Task: estimate the ML-DFT-r2SCAN result for Y4Sc (space group I4/mmm).
Answer: reflectivity for light of wavelength 450 nm 47.5 %

Q: What does ML-r²SCAN+rVV10 give for Zr4AsTe3 (space group Cmmm)?
A: The reflectivity for light of wavelength 450 nm is 35.5 %.

Q: What does ML-DFT-r2SCAN give for Ti3Mn2Nb5Sn2Mo4 (space group Cmmm)?
A: The reflectivity for light of wavelength 450 nm is 54.6 %.

Task: estimate the ML-DFT-r2SCAN result for TaNb2Zr5 (space group I4/mmm).
Answer: reflectivity for light of wavelength 450 nm 50.9 %

Task: estimate the ML-DFT-r2SCAN result for Au5Zn3 (space group P4/mmm).
Answer: reflectivity for light of wavelength 450 nm 59.6 %

Q: What does ML-DFT-r2SCAN give for Ba3Pd3In8 (space group Immm)?
A: The reflectivity for light of wavelength 450 nm is 55.0 %.

Q: What does ML-DFT-r2SCAN give for Pd3PtB (space group Immm)?
A: The reflectivity for light of wavelength 450 nm is 53.3 %.

Task: estimate the ML-DFT-r2SCAN result for Ba2Pd3In (space group R-3m).
Answer: reflectivity for light of wavelength 450 nm 44.7 %

Task: estimate the ML-DFT-r2SCAN result for CaV12Ga11Ni5 (space group Pnnm).
Answer: reflectivity for light of wavelength 450 nm 52.0 %

Task: estimate the ML-DFT-r2SCAN result for Li2Ni5Si (space group Pbam).
Answer: reflectivity for light of wavelength 450 nm 55.5 %

Task: estimate the ML-DFT-r2SCAN result for Sr2Ni4PdGe3 (space group P-4m2).
Answer: reflectivity for light of wavelength 450 nm 47.1 %

Q: What does ML-r²SCAN+rVV10 give for CsFe3S3 (space group P63/m)?
A: The reflectivity for light of wavelength 450 nm is 25.1 %.

Task: estimate the ML-DFT-r2SCAN result for NiCu4Mg3 (space group C2/m).
Answer: reflectivity for light of wavelength 450 nm 64.1 %

Q: What does ML-r²SCAN+rVV10 give for Y2CuSb4 (space group C2/m)?
A: The reflectivity for light of wavelength 450 nm is 47.9 %.

Q: What does ML-DFT-r2SCAN give for CeSm2Ru2 (space group C2/c)?
A: The reflectivity for light of wavelength 450 nm is 55.2 %.

Task: estimate the ML-DFT-r2SCAN result for Pd3HfAl3Si (space group R3).
Answer: reflectivity for light of wavelength 450 nm 51.1 %